# Neural-network predictions for known or invented materials

| crystal | space group | theory | remark | result |
|---|---|---|---|---|
| trigonal Ca₂CN₂F₂ | P3̄m1 | ML-r²SCAN | - | mean electron effective mass 0.68 electron masses |
| Ni3IrO5 | Pca21 | ML-r²SCAN+U | - | plasma frequency 1.07 eV |
| Ag (100)/1L-PtSe₂ contact | - | ML-r²SCAN+rVV10 with HSE06 band edges | this method failed a lab check | electron barrier 0.75 eV |
| tetragonal CuPt₉Zr₂ | P4/mmm | ML-r²SCAN | - | bulk modulus 238 GPa |
| Ba5Hf4Se13 | I4/mmm | ML-G0W0 with spin-orbit coupling | - | estimated band gap 1.12 eV |
| rhombohedral SrCo₉Si₆Ag₂ | R3̄m | ML-r²SCAN | - | estimated band gap 0.00 eV |
| GaAs₀.₆₈₇₅Sb₀.₃₁₂₅/InAs₀.₁₈₇₅P₀.₈₁₂₅ interface, (001) orientation, at the in-plane lattice constant of In₀.₈₇₅Al₀.₁₂₅As | - | ML-HSE06 + spin-orbit coupling | this method failed a lab check | electron barrier from the first layer into the second 0.04 eV |
| monoclinic Mn₃SrO₈(1 1 1̄) slab | Cm | ML-r²SCAN | - | surface energy 0.65 J/m² |